Estimated by a model fitted to DFT

Compound & Space group & System & Functional & Diffusion barrier [eV] \\
\hline
CoSi2 & Fm-3m & La on Si moving with a neighbouring V_Si, fluorite-type & ML-estimated r2SCAN & 2.49 \\